Provenance: each value below was estimated by a machine-learned model emulating the named method, and none was calculated or measured. Some random noise has been added.

As for the Cu(111)/B-terminated aluminium diboride-type HfB2(0001) stack with 3.9 atoms of sulfur per square nanometre between the layers (remark: not checked against measurements), the relaxed separation work with estimated r2SCAN comes out at 1.2 J/m2.
Method: estimated r2SCAN; property: solute segregation energy (energy with the dopant at its preferred interface site less that with it in the semiconductor); structure: the boron interstitial at the junction of PtSi and Ge(110) (remark: an idealized interface); value: -2.37 eV.
In the case of substitutional germanium on the Si site at the plane of contact between LaH2 (relaxed from COD 1538926) and Si(111) (remark: an idealized interface), the segregation energy per dopant atom from estimated r2SCAN is about -0.5 eV.
Result for a layer of Bi(0001) on a substrate of tugarinovite-type MoO2(-101) with fluorine at 3/4 monolayer coverage sandwiched between them (remark: not checked against measurements), estimated r2SCAN level, interfacial work of separation: 0.0 J/m2.
If estimated HSE06 is used for a Mo–Nb defect pair (Mo_La–Nb_La) in hexagonal La2O3 (P-3m1), the resulting binding energy (energy cost of separating the pair) for neutral defects is 0.2 eV.
For Ru_Ti–V_O in anatase TiO2, the estimated HSE06 binding energy (positive if they attract) (between neutral defects) is about 2.36 eV.
